Estimates only: a machine-learned model predicted what each named method would give, and no value below is a calculation or measurement. Some random noise has been added.

The surrogate r2SCAN data give the segregation energy per atom (most stable interface position minus a position inside the semiconductor) for a single Cr interstitial located at the Si(001)/LaPd3 (relaxed from COD 1523422) boundary (remark: an idealized interface) as -1.78 eV.
The surrogate r2SCAN+rVV10 value of the interfacial work of separation for a layer of Cu(111) on a substrate of LaScO3(100) (orthorhombic perovskite structure) with Cr at 4.4 atoms per nm² sandwiched between them (remark: this method failed a lab check: a work of adhesion's change between two substrates) is about 1.27 J/m2.
Here the solute segregation energy (energy with the dopant at its preferred interface site less that with it in the semiconductor) for substitutional As on the Si site at the interface that Si(001) forms with Lu5Si3 (remark: an idealized interface) is given by surrogate r2SCAN as -1.25 eV.
With exchange and correlation described by surrogate r2SCAN, the dopant segregation energy (best interface site relative to the semiconductor interior, negative if the interface is preferred) for the Na interstitial at the junction of Ti3Pt5 (relaxed from COD 1522192) and Si(110) (remark: an idealized interface) is -1.95 eV.
With surrogate HSE06, the defect binding energy (pair and separate parts all uncharged, positive means bound) for a pair of adjacent defects in wurtzite AlN comprising the Sc-on-Al substitution and substitutional Se on the N site is 0.5 eV.
The surrogate HSE06 prediction for the neutral-state binding energy of the P_Si substitutional defect and Pd at a site normally held by Ge side by side in SiGe, ordered as zinc blende (the real alloy is random) is 1.9 eV.
Density functional theory with surrogate HSE06 puts the defect-pair binding energy (all species neutral, positive for attraction) for S substituting for Si as a nearest neighbour of a single Ni atom replacing Si in SiGe, ordered as zinc blende (the real alloy is random) at 1.4 eV.
For a complex of Co on a host lattice site and the Fe_i defect at nearest-neighbour separation in germanium, the neutral binding energy (referenced to the two isolated neutral defects, positive if pairing is favoured) expected from surrogate HSE06 is 1.71 eV.
Density functional theory with surrogate r2SCAN puts the segregation energy (best interface site versus semiconductor bulk, negative values favour pile-up) for interstitial Mo sitting between the Au film and the Ge(001) surface (remark: an idealized interface) at -1.98 eV.
For the first-neighbour pair formed by substitutional Re on the Be site and the Hf interstitial in BeO, the surrogate HSE06 neutral binding energy (referenced to the two isolated neutral defects, positive if pairing is favoured) is 1.4 eV.
At the surrogate HSE06 level, the total binding energy (fully separated minus clustered, neutral charge states throughout) for the vacancy-centred TeC2V cluster in Si (Fd-3m) is about 4.4 eV.
Density functional theory with surrogate HSE06 puts the pairing energy (isolated neutral defects minus neutral pair, positive if bound) for the C_i defect and an interstitial Au atom on neighbouring sites in Ge at 1.28 eV.
Based on surrogate HSE06, the pairing energy (isolated neutral defects minus neutral pair, positive if bound) for one Zr atom in an interstitial position and a single Mn interstitial side by side in SiGe, ordered as zinc blende (the real alloy is random) is estimated at 1.6 eV.
[surrogate HSE06] The association energy (energy released on pairing, with all species neutral) for P at a site normally held by Se immediately neighbouring Al occupying one W site in bulk 2H-WSe2 is 0.5 eV.
With the surrogate r2SCAN+rVV10 functional, the work of separation (relaxed separated slabs minus the joined interface, per unit area, with the impurity on its preferred side) for Nb(110) on GaN(10-10) (wurtzite structure) with S at a dose of 3.8e14 cm^-2 trapped beneath the film (remark: this method failed its lab check) works out to 1.25 J/m².
Surrogate r2SCAN puts the work of separation after relaxation for the Ag(111)-on-TeO2(101) (paratellurite structure) interface carrying a sheet density of 7.0e14 P atoms per cm² (remark: not checked against measurements) at 0.1 J/m2.
Evaluating the defect binding energy (pair and separate parts all uncharged, positive means bound) for the Sc_i defect and the B interstitial on neighbouring sites in Sc2O3 with surrogate HSE06 gives -0.6 eV.
